Properties predicted by machine learning:

Within ML-r2SCAN+rVV10 and r2SCAN, Ge2SeSO (space group Cc) is found to have a strongest IR peak position of 682 1/cm.